ML-r²SCAN predicts that AgZnIn4 in P4/mmm has a dip reflectivity R_dip of 79 %.